Predictions of a model fitted to DFT for materials that may not exist (not simulated directly)

Formula & Theory & Remark & DC dielectric constant \\
\hline
amorphous As50Sn22Ga17Zn11 oxide & ML-r2SCAN & a learned potential made the glass & 10.4 \\
amorphous (SiO2)0.817(Al2O3)0.107(K2O)0.077 & ML-r2SCAN & a learned potential made the glass & 4.95 \\